| formula | space group | method | remark | result |
|---|---|---|---|---|
| AlAs₁₋ₓSbₓ (x = 0.5625)/InₓGa₁₋ₓP (x = 0.75) heterojunction, strained to InP (001) | - | ML-HSE06 + SOC | this method failed a lab check | conduction-band edge of In₀.₇₅Ga₀.₂₅P above that of AlAs₀.₄₃₇₅Sb₀.₅₆₂₅ -0.55 eV |
| Mg6In5Sn | Cmmm | ML-DFT (r2SCAN) | - | Drude plasma frequency 8.25 eV |